Task: estimate the ML-DFT-HSE06 result for the (131) facet of KLiO4Pu2 [Cmcm] (from the bulk band edges).
Answer: conduction band minimum below the vacuum level 1.16 eV

Task: estimate the ML-DFT-r2SCAN result for AsHfIrPt3W2 [P4].
Answer: R at λ = 633 nm 53.2 %